Ra4LiBe4AgAu2O12 (space group Cmcm, no. 63), interstitial Au (Au_i), in the growth environment that most promotes this defect
functional: ML-r2SCAN with HSE06 band edges
remark: further charges may be stable
defect formation enthalpy with the Fermi energy at midgap: 2.8 eV

Y7WSi8O28 (space group P1, no. 1), interstitial O (O_i), in the growth environment that most promotes this defect
functional: ML-r2SCAN with HSE06 band edges
remark: further charges may be stable
defect formation enthalpy with the Fermi energy at midgap: 1.1 eV

β-Al1.25In0.25Ga0.5O3/β-Al0.25Sc0.5Ga1.25O3 heterojunction grown on β-Al1.5Ga0.5O3(010)
functional: an ML model of a dielectric-dependent hybrid + spin-orbit coupling
remark: this method failed a lab check
band offset VBM(β-Al1.25In0.25Ga0.5O3) − VBM(β-Al0.25Sc0.5Ga1.25O3): -0.2 eV

V5O4(NiO3)2 (space group Immm, no. 71)
functional: ML-HSE06 hybrid DFT
predicted Eg: 1.8 eV